Estimates for ideal, clean interfaces

When Im-3m W(110) on P2/c InNbO4(110) is calculated with surrogate r²SCAN+rVV10 (remark: this method failed a lab check: work of separation), the interfacial work of separation is 1.98 J/m^2.
We ran surrogate r²SCAN+rVV10 on P63/mmc Ru(10-11) on R-3c Ti2O3(0001) and found that its interfacial work of separation is 2.78 J/m^2.
When the CsCl-type YbIn(100)/tetragonal Zr3Te(100) interface is calculated with surrogate r²SCAN+rVV10, the interfacial work of separation is 2.31 J/m^2.
When the AuCu3-type TmIn3(100)/cubic CaS(100) interface is calculated with surrogate r²SCAN+rVV10 (remark: this method failed a lab check: work of separation), the interfacial work of separation is 0.67 J/m^2.
When the AlB2-type YbSi2(11-21)/hexagonal YGa2(0001) interface is calculated with surrogate r²SCAN+rVV10, the interfacial work of separation is 2.37 J/m^2.
We ran surrogate r²SCAN+rVV10 on the CsCl-type TlCl(110)/tetragonal MgF2(110) interface and found that its interfacial work of separation is 0.49 J/m^2.
When the cubic YMg(110)/monoclinic Ta6S(10-1) interface is calculated with surrogate r²SCAN+rVV10, the interfacial work of separation is 2.73 J/m^2.
When Fm-3m LaMg3(111) on P212121 BeO2H2(101) is calculated with surrogate r²SCAN+rVV10 (remark: this method failed a lab check: work of separation), the interfacial work of separation is 0.7 J/m^2.
When Fm-3m ScS(100) on I4/mmm TiGa3(101) is calculated with surrogate r²SCAN+rVV10, the interfacial work of separation is 1.26 J/m^2.
We ran surrogate r²SCAN+rVV10 on the cubic ScAl3(100)/tetragonal ZnSnP2(100) interface (remark: this method failed a lab check: work of separation) and found that its interfacial work of separation is 1.52 J/m^2.
When the Sb(0001)/CrB-structured YSi(010) interface is calculated with surrogate r²SCAN+rVV10 (remark: this method has passed no lab check, and failed one on pairs that react), the interfacial work of separation is 1.21 J/m^2.
We ran surrogate r²SCAN+rVV10 on the Ce(001)/bixbyite-structured Sc2O3(110) interface (remark: this method failed a lab check: a work of adhesion's change between two substrates) and found that its interfacial work of separation is 1.41 J/m^2.
When C2/c GdNbO4(110) on P-3m1 ZrS2(0001) is calculated with surrogate r²SCAN+rVV10, the interfacial work of separation is 0.45 J/m^2.
When the Al3Sc(111)/rock salt-structured TiN(001) interface is calculated with surrogate r²SCAN+rVV10 (remark: this method has passed no lab check, and failed one on pairs that react), the interfacial work of separation is 1.65 J/m^2.
When P-62m Pd2Si(10-10) on Fm-3m Cs2GeF6(111) is calculated with surrogate r²SCAN+rVV10 (remark: this method failed a lab check: work of separation), the interfacial work of separation is 0.29 J/m^2.
We ran surrogate r²SCAN+rVV10 on the bcc Cs(110)/cubic HfPdSn(100) interface (remark: this method failed a lab check: work of separation) and found that its interfacial work of separation is 0.86 J/m^2.
We ran surrogate r²SCAN+rVV10 on Pm-3m ZrRh3(100) on F-43m AlAs(100) (remark: this method failed a lab check: work of separation) and found that its interfacial work of separation is 3.79 J/m^2.
We ran surrogate r²SCAN+rVV10 on the perovskite KMgH3(110)/cubic SrS(100) interface and found that its interfacial work of separation is 0.47 J/m^2.
We ran surrogate r²SCAN+rVV10 on the hexagonal Hf5Si3(10-11)/trigonal SrMg2N2(0001) interface (remark: this method failed a lab check: work of separation) and found that its interfacial work of separation is 2.11 J/m^2.
When R-3m PtCoO2(0001) on P-6m2 WC(10-10) is calculated with surrogate r²SCAN+rVV10, the interfacial work of separation is 5.77 J/m^2.
We ran surrogate r²SCAN+rVV10 on the tetragonal ZnSnP2(110)/tetragonal Ba2ZnN2(001) interface and found that its interfacial work of separation is 0.97 J/m^2.
We ran surrogate r²SCAN+rVV10 on the cubic TiW(110) [bcc (110)]/hexagonal TaB2(10-12) interface and found that its interfacial work of separation is 4.65 J/m^2.
We ran surrogate r²SCAN+rVV10 on the scheelite-type CaZnF4(101)/orthorhombic BiVO4(001) interface and found that its interfacial work of separation is 0.92 J/m^2.
We ran surrogate r²SCAN+rVV10 on the hexagonal Hf5Ge3(10-10)/fcc Au(100) interface and found that its interfacial work of separation is 3.79 J/m^2.